Machine-learning estimates for real and hypothetical materials (not first-principles results).

Task: estimate the ML-r²SCAN result for the point defect V<sub>Si</sub><sup>×</sup> in lanthanum gold silicide (La<sub>2</sub>Au<sub>6</sub>Si<sub>3</sub>) (space group P-62m, hexagonal) (Si-rich).
Answer: energy of formation 1.06 eV

Task: estimate the ML-r2SCAN+rVV10 result for a-Ga<sub>20</sub>Ge<sub>9</sub>S<sub>52</sub>Te<sub>19</sub> (remark: a learned potential made the glass).
Answer: mass per unit volume 3.77 g/cm3

Q: What does ML-r2SCAN with HSE06 band edges give for the point defect Sn<sub>In</sub> in strontium indium phosphide (Sr<sub>3</sub>In<sub>2</sub>P<sub>4</sub>) (space group C2/c, monoclinic) (remark: further charges may be stable)?
A: The (+1/0) level relative to the valence band maximum is 1.45 eV.

Task: estimate the ML-r2SCAN, quasi-harmonic to first order result for Y6Fe16Ga7 (space group Pmmn).
Answer: mean linear thermal expansion coefficient at 300 K from r2SCAN 10.9 ppm/K

Q: What does ML-HSE06 give for sodium niobium selenide (Na<sub>3</sub>NbSe<sub>4</sub>) (space group P-43m, cubic)?
A: The ε<sub>inf</sub> is 3.37.

Q: What does ML-r2SCAN+rVV10 give for a-Ta<sub>0.96</sub>Si<sub>0.04</sub>O<sub>x</sub>N<sub>y</sub> (N/(N+O) = 0.48) (remark: a learned potential made the glass)?
A: The mass per unit volume is 8.72 g/cm3.

Task: estimate the ML-r2SCAN+rVV10 result for monolayer SnSe in contact with Pb(110).
Answer: rigid work of separation 0.53 J/m^2

Q: What does ML-r2SCAN+U give for potassium vanadium fluoride (K<sub>2</sub>VF<sub>6</sub>) (space group C2/m, monoclinic)?
A: The formation energy from the elements is -3.18 eV atom⁻¹.

Task: estimate the ML-r²SCAN result for Fe<sub>3</sub>Te<sub>2</sub>S<sub>2</sub> (space group C2/m, monoclinic).
Answer: Drude plasma frequency 1.76 eV

Task: estimate the ML-r²SCAN result for strontium bismuth oxide (SrBi<sub>5</sub>O<sub>8</sub>) (space group P4/m, tetragonal).
Answer: Drude plasma frequency 1.84 eV

Task: estimate the ML-r2SCAN+U result for radium vanadium plutonium oxide (Ra<sub>2</sub>VPuO<sub>6</sub>) (space group Fm-3m, cubic).
Answer: hole effective mass 3.9 mₑ

Task: estimate the ML-DD-RSH-CAM result for the point defect F<sub>O</sub> in InSiO<sub>3</sub> (space group P-31m, trigonal) (remark: further charges may be stable).
Answer: (+1/0) level relative to the valence band maximum 4.64 eV

Task: estimate the ML-r2SCAN+rVV10 result for lanthanum palladium phosphide (La<sub>2</sub>PdP) (space group Pnma, orthorhombic).
Answer: estimated energy band gap 0.00 eV

Task: estimate the ML-HSE06 result for the (10-10) surface of GaAl2Se3 (space group P-31m) (from the bulk band edges).
Answer: valence band maximum below the vacuum level 5.61 eV

Q: What does ML-r2SCAN+rVV10 give for bilayer TlGeSe (remark: this method failed a lab check)?
A: The work of adhesion (W<sub>ad</sub>) is 0.322 J/m^2.

Q: What does ML-r²SCAN give for amorphous Ta72Ca25Hf3 oxide (remark: a learned potential made the glass)?
A: The ε(0) is 17.1.

Task: estimate the ML-HSE06+D3 result for strontium bismuth bromide (Sr<sub>5</sub>Bi<sub>3</sub>Br) (space group P-1, triclinic).
Answer: estimated energy band gap 0.71 eV

Q: What does an ML model of a learned potential give for amorphous La42Se29Al29 oxide?
A: The density (d) is 4.75 g/cm3.

Task: estimate the ML-r2SCAN+rVV10 result for manganese platinum iodide (Mn<sub>3</sub>PtI<sub>8</sub>) (space group R-3m, rhombohedral).
Answer: hole effective mass 1.58 mₑ

Task: estimate the ML-r2SCAN+U result for the point defect V<sub>O</sub><sup>×</sup> in calcium lanthanum iron oxide (CaLa<sub>2</sub>FeO<sub>6</sub>) (space group P-1, triclinic) (O-rich).
Answer: energy of formation 2.50 eV

Task: estimate the ML-r2SCAN with HSE06's shift result for a-Al<sub>0.7</sub>Ta<sub>0.3</sub>O<sub>1.8</sub> (remark: a learned potential made the glass; this method failed a lab check).
Answer: estimated optical band gap (Tauc) 5.00 eV

Task: estimate the ML-r2SCAN+rVV10 result for cubic TmMg(100) on top of cubic In<sub>2</sub>O<sub>3</sub>(100) (remark: this method failed a lab check).
Answer: ideal work of separation (W<sub>sep</sub>) 4.83 J/m^2

Task: estimate the ML-r2SCAN+rVV10 result for hafnium platinum sulfide (HfPt<sub>2</sub>S<sub>6</sub>) (space group P-31m, trigonal) (remark: without LO-TO splitting).
Answer: highest-frequency Γ mode without LO–TO splitting 362 cm^-1

Task: estimate the ML model of a dielectric-dependent hybrid with spin–orbit coupling result for La0.5Bi0.5Al0.25Sc0.75O3/KTaO3 on SrSnO3(001) (remark: this method failed a lab check).
Answer: barrier height for electrons going from La<sub>0.5</sub>Bi<sub>0.5</sub>Al<sub>0.25</sub>Sc<sub>0.75</sub>O<sub>3</sub> to KTaO<sub>3</sub> -0.85 eV